formula & functional & dipole-induced potential shift at the interface [eV] \\
\hline
I4$_{1}$/amd TiO$_{2}$(101)/P2/c InNbO$_{4}$(010) interface & ML-r2SCAN+rVV10 & 0.78 \\
Ia$\bar{3}$ Sc$_{2}$O$_{3}$(100)/R3c BiFeO$_{3}$(11$\bar{2}$0) interface & ML-r2SCAN+rVV10 & -0.86 \\
P-4m2 InGaSb2(100) [zincblende (110)] on I-42m Ag2ZnSnS4(001) & ML-r2SCAN+rVV10 & -0.27 \\
P2$_{1}$/c MoO$_{2}$(010)/F$\bar{4}$3m InAs(110) interface & ML-r2SCAN+rVV10 & 1.53 \\
R$\bar{3}$m KNdS$_{2}$(10$\bar{1}$4)/Immm CsO(011) interface & ML-r2SCAN+rVV10 & 0.98 \\
P$\bar{6}$m2 WC(10$\bar{1}$0)/P4$_{2}$/mnm TiO$_{2}$(110) interface & ML-r2SCAN+rVV10 & 0.16 \\
Immm Rb$_{2}$PtS$_{2}$(001)/I$\bar{4}$2m Cu$_{2}$WS$_{4}$(001) interface & ML-r2SCAN+rVV10 & -2.37 \\
Fd$\bar{3}$m MgIn$_{2}$S$_{4}$(100)/I4$_{1}$/amd YPO$_{4}$(100) interface & ML-r2SCAN+rVV10 & 0.65 \\
Fm$\bar{3}$m LiBr(100)/P2$_{1}$3 ZrOS(100) interface & ML-r2SCAN+rVV10 & 0.01 \\
P$\bar{3}$m1 Ta$_{2}$C(0001)/C2/m Sb$_{2}$AsS$_{2}$(20$\bar{1}$) interface & ML-r2SCAN+rVV10 & 0.72 \\
Fm$\bar{3}$m SrS(100)/R$\bar{3}$m BaTiF$_{6}$(10$\bar{1}$0) interface & ML-r2SCAN+rVV10 & -0.17 \\
F$\bar{4}$3m ZnSe(100)/P6$_{3}$mc AlN(11$\bar{2}$0) interface & ML-r2SCAN+rVV10 & 0.12 \\
P$\bar{3}$m1 PtSe$_{2}$(0001)/Fd$\bar{3}$m Ca$_{2}$Ta$_{2}$O$_{7}$(110) interface & ML-r2SCAN+rVV10 & 0.05 \\
P63/mmc SrCuAs(10-10) on I4/mmm Ba2SnO4(001) & ML-r2SCAN+rVV10 & 2.02 \\
I4/mcm CuAl2(110) on Pa-3 MgTe2(110) & ML-r2SCAN+rVV10 & -0.07 \\
P4/nmm BiOCl(001)/P4/nmm SrTiN$_{2}$(001) interface & ML-r2SCAN+rVV10 & 1.52 \\